A fitted model's guesses for possibly hypothetical materials:

Cd3ZnTe4 (space group P-43m) / ML-r2SCAN+rVV10 / energy distance from the lowest conduction band to the next 1.23 eV
LuSc₁₀Se₁₂N₂ (space group P4mm) / ML-r2SCAN / reflectance at 650 nm 26.1 %
Ca₈Sn₃Ge₃C₂ (space group R3m) / ML-r2SCAN / ε2 at 1 eV excluding the intraband (Drude) term 7.2
BiMnSiO₅ (space group C2/c) / ML-r2SCAN / electronic polarisability 12.9 Å³ per formula unit
BaCa₂(VO₄)₂ (space group R3̄) / ML-r2SCAN / average longitudinal optical (LO) phonon energy 48.2 meV
Hf₄Sc₃TiGe₆Se₂ (space group P4/mmm) / ML-r2SCAN / ε2 at 5 eV excluding the intraband (Drude) term 10.8
Mg₂BScTe₄ (space group I4̄) / ML-r2SCAN+rVV10 / F_vib including zero-point energy at 50 K 33.7 meV per atom
Nd₂CoO₄ (space group I4/mmm) / ML-HSE06 (remark: 4f moments left out) / energy gain of the FM state over the most stable alternative spin configuration -97 meV per magnetic atom